1. La2MgPd3Sn4 (P-4m2): ML-DFT (r2SCAN) shear modulus 30.8 GPa